Formula & Symmetry & System & Functional & Remark & Result \\
\hline
NiPd2Zn & Fm-3m & - & ML-r2SCAN & - & predicted band gap 0.0 eV \\
KNaLiTe3As3 & P-1 & Na/Li site exchange, charge: 0 & ML-r2SCAN & - & energy to exchange two nearby atoms 0.2 eV \\
junction between strontium zirconate and SrHf0.5Ti0.5O3, strained to BaTiO3 (001) & - & - & an ML model of a dielectric-dependent hybrid + spin-orbit coupling & this method failed a lab check & hole barrier from the first layer into the second -0.3 eV \\
Zr5Ni2Pt2Pb3Au6 & P1 & - & ML-PBEsol & - & shear modulus 45 GPa \\